| formula | space group | case | functional | remark | valence band maximum below the vacuum level [eV] |
|---|---|---|---|---|---|
| Cs4Fe2Se5 | C2/c | (11-1) surface | ML-r2SCAN | - | 3.57 |
| Sr₅La₈Mn₄O₂₁ (101) | No. 87 | - | ML-r2SCAN | - | 3.04 |
| Ba6La2Ga3IO15 | Cmc21 | (310) surface | ML-r2SCAN | - | 3.53 |
| La3SbO6 | Ibca | (111) surface | ML-r2SCAN | - | 4.56 |
| Ba₄TiP₄ (100) | No. 137 | - | ML-r²SCAN+rVV10 | - | 3.00 |
| ZrTaRu₂SbSe (112) | No. 115 | - | ML-r2SCAN | - | 4.03 |
| Cd2AlAsS2 | P3m1 | (01-12) surface | ML-r2SCAN | - | 5.76 |
| CsNaHfS₃ (010) | No. 63 | - | ML-r²SCAN+rVV10 | - | 3.34 |
| ordered Ba₁.₅Sr₁.₅UAgS₆ (010) | No. 42 | - | ML-r²SCAN+rVV10 | - | 4.44 |
| ScSb₃Te₆ (0001) | No. 166 | - | ML-r²SCAN+D4 | - | 5.42 |
| NaY₃Lu₃Hf₂N₉ (011̄) | No. 2 | - | ML-PBEsol | - | 3.38 |
| Lu₃BiO₃ (111̄) | No. 12 | - | ML-r2SCAN | - | 3.35 |
| SnGe₂RuO₈ (011) | No. 4 | - | ML-r²SCAN+rVV10 | - | 6.63 |
| SrCa₂Al₆C₆ (101̄2) | No. 164 | - | ML-r2SCAN | - | 3.11 |
| Li₃Sr₂CuSi₂O₈ (100) | No. 3 | - | ML-r²SCAN+U+rVV10 | - | 4.03 |
| Al2Sn2O7 | C2/c | (11-2) surface | ML-r2SCAN | - | 7.41 |
| TbLuO₃ (101) | No. 6 | - | ML-r2SCAN | 4f levels left out | 5.51 |
| C₁₇H₁₄Cl₂O₄ (121) | No. 2 | - | ML-r2SCAN | - | 5.72 |
| Li₅V₂N₅ (201̄) | No. 12 | - | ML-r²SCAN+rVV10 | - | 4.13 |
| tin(II) bromide iodide (101) | No. 62 | - | ML-r²SCAN+rVV10 | - | 6.27 |
| TiB₄O₈ (001) | No. 15 | - | ML-r2SCAN | - | 7.93 |
| CuAlSnSe₃ (110) | No. 63 | - | ML-r²SCAN+rVV10 | - | 4.97 |
| AgF₂·H₂O (131) | No. 63 | - | ML-r2SCAN | - | 6.84 |
| bismuth vanadate (011̄) | No. 2 | - | ML-r2SCAN | - | 7.09 |
| CdFeTe₂ (011) | No. 51 | - | ML-r²SCAN+rVV10 | - | 5.00 |
| Dy₃As₅O₁₂ (100) | No. 217 | - | ML-r2SCAN | 4f levels left out | 5.61 |
| Ba₅Sc₂O₈ (221) | No. 12 | - | ML-r2SCAN | - | 3.57 |
| Ba₂NiRh₂O₆ (110) | No. 12 | - | ML-r2SCAN | - | 2.54 |
| Pb4Sc2Se7 | R-3m | (0001) surface | ML-r2SCAN | - | 5.98 |
| Na₂NdHoSe₄ (101̄7) | No. 166 | - | ML-r²SCAN+rVV10 | 4f levels left out | 5.13 |
| NaY₂Mg₂SbS₄ (312̄) | No. 12 | - | ML-r2SCAN | - | 4.20 |
| Sr₆ScGa(BO₃)₆ (112̄0) | No. 148 | - | ML-r2SCAN | - | 3.87 |